Rough figures, taken from calculations and perturbed at random

approximate HSE06 run on diamond cubic Si, defect pair of substitutional Bi and a vacancy (Bi_Si–V_Si) (remark: at or just beyond a band edge in HSE06) finished: trap level E_t − E_v (2−/−) = 0.95 eV
approximate HSE06 run on ZrHfO4 (Pc, monoclinic), defect pair of a Ga-on-Hf substitution and a N-on-O substitution (Ga_Hf–N_O), modeled as an ordered alloy finished: trap level E_t − E_v (2+/3+) = 1.77 eV
approximate HSE06 run on monoclinic ZrO2 (P21/c, monoclinic), C-on-O substitution (C_O) (remark: the host may rearrange around C_O(+4)) finished: trap level E_t − E_v (3+/4+) = 2.79 eV
approximate HSE06 run on cubic Y2O3 (Ia-3), Zr on Y's site next to interstitial H finished: trap level E_t − E_v (2−/−) = 5.71 eV
approximate HSE06 run on corundum (Al2O3), defect pair of a Ge-on-Al substitution and a Zn-on-Al substitution (Ge_Al–Zn_Al) finished: trap level E_t − E_v (2−/0) = 6.14 eV
approximate HSE06 run on periclase (MgO), defect pair of an O vacancy and H at an interstitial site (V_O–H_i) (remark: the atom fills the vacancy) finished: trap level E_t − E_v (+/3+) = 1.28 eV
approximate HSE06 run on monoclinic HfO2 (P21/c, monoclinic), defect pair of an In-on-Hf substitution and a Sc-on-Hf substitution (In_Hf–Sc_Hf) finished: trap level E_t − E_v (−/0) = 0.21 eV
approximate HSE06 run on ZnGaInO4 (P2/m, monoclinic), defect pair of a N-on-O substitution and a Sn-on-In substitution (N_O–Sn_In), modeled as an ordered alloy finished: trap level E_t − E_v (0/+) = 0.57 eV
approximate HSE06 run on Si2N2O (Cmc21), F on O's site next to a vacancy of O finished: trap level E_t − E_v (+/3+) = 1.37 eV
approximate HSE06 run on CaF2 (Fm-3m, cubic), O-on-F substitution (O_F) finished: trap level E_t − E_v (−/0) = 4.44 eV
approximate HSE06 run on monoclinic Ga2O3, defect pair of a Be-on-Ga substitution and a Li-on-Ga substitution (Be_Ga–Li_Ga) finished: trap level E_t − E_v (3−/2−) = 2.54 eV
approximate HSE06 run on wurtzite GaN (P63mc), Ca on Ga's site next to In on Ga's site finished: trap level E_t − E_v (0/+) = 0.15 eV